# ML estimates for real and hypothetical materials (not calculations)

compound	space group	method	mean electron mass [m_e]
H1 I1 Na2 O1	P1	ML-r²SCAN+rVV10	0.35